Surrogate-model predictions

Formula & Theory & W$_{sep}$ [J/m2] \\
\hline
cubic LaCd(110)/NaCl-type NdS(100) & ML-predicted r²SCAN+rVV10 & 1.1 \\